Calculated results with some random noise added

| compound | space group | system | functional | remark | result |
|---|---|---|---|---|---|
| diamond cubic silicon | - | Sb$_{\mathrm{Si}}$–Si$_{\mathrm{i}}$ center | approximate hybrid DFT (HSE06) | Sb_Si–Si_i(+1) is lower with its parts further apart | donor ionization energy (+/0) 0.04 eV |
| monoclinic gallium oxide | No. 12 | tin–vacancy pair moving on the gallium sublattice, β-phase, q=-2 | approximate hybrid DFT (HSE06) | r2SCAN's barrier changed by -0.33 eV from the smaller supercell to the larger, so it may not be converged in the cell's size | migration energy barrier along the [0 1 0] direction 2.69 eV |
| cubic gallium arsenide | No. 216 | zinc–vacancy pair moving on the gallium sublattice, zinc-blende, q=-4 | approximate DFT (r2SCAN) | The guest and the vacancy have formal charges of one sign, so they may repel, and be kept together only by the definition | 3D migration energy barrier E$_{m}$ 1.92 eV |
| cubic silicon carbide | No. 216 | interstitial tantalum diffusion, 3C, q=+4, unpaired electrons: 1 | approximate DFT (r2SCAN) | - | 3D migration energy barrier E$_{m}$ 2.61 eV |
| wurtzite gallium nitride | No. 186 | C$_{\mathrm{Ga}}$–C$_{\mathrm{Ga}}$ center | approximate hybrid DFT (HSE06) | - | binding energy E$_{b}$ for neutral pair from neutral constituents (positive means attraction) 2.52 eV |
| wurtzite aluminum nitride | - | H$_{\mathrm{i}}$–N$_{\mathrm{i}}$ center | approximate hybrid DFT (HSE06) | - | binding energy E$_{b}$ for H$_{\mathrm{i}}^{+}$ + N$_{\mathrm{i}}^{0}$ ⇌ (H$_{\mathrm{i}}$–N$_{\mathrm{i}}$)$^{+}$ (positive means attraction) 1.86 eV |
| baddeleyite (zirconia) | - | Cl$_{\mathrm{O}}$–Ta$_{\mathrm{Zr}}$ center | approximate hybrid DFT (HSE06) | - | binding energy E$_{b}$ for neutral pair from neutral constituents (positive means attraction) 0.89 eV |
| cubic calcium fluoride | No. 225 | interstitial potassium diffusion, fluorite-type, q=+1 | approximate DFT (r2SCAN) | - | 3D migration energy barrier E$_{m}$ 1.89 eV |